ML-r2SCAN+rVV10 predicts that Ca10Al2In3Fe2Pt3 [P2/m] has a volume of 25.2 Å³ per atom.